At the ML-r2SCAN meta-GGA level, a dilute Hf solute in In in I4/mmm shows a solution energy referenced to the solute's elemental chemical potential of 0.1 eV. According to ML-r²SCAN+rVV10 with HSE06 band edges, monolayer SnSe on 1T-TaSe2 (remark: this method failed a lab check) has an n-type barrier height of 1.5 eV.